Rough figures, taken from calculations and perturbed at random

With approximate HSE06, we obtain for the first-neighbour pair formed by Sc on the Hf sublattice and the Ti-on-Hf substitution in monoclinic HfO2 a binding energy (positive if they attract) (Sc_Hf(-1) + Ti_Hf(-2) → Sc_Hf–Ti_Hf(-3)) of -0.1 eV.